{"compound": "FrK3Zn2F8", "space_group": "P4/mbm", "method": "ML-r²SCAN", "electronic permittivity": 2.24}